Estimated by a model fitted to DFT

N on O's site next to interstitial Li in polar orthorhombic HfO2 was studied in surrogate HSE06, where its neutral-state association energy equals 4.04 eV.